ML estimates for materials that may not exist (not simulated directly)

Calculations on Sr2TePbF5 [P-1] with ML-r²SCAN yield a hole mass of 1.12 m0.
With ML-r²SCAN, we obtain for Ba3In3NbGe2O14 [P321] a static dielectric constant κ of 14.3.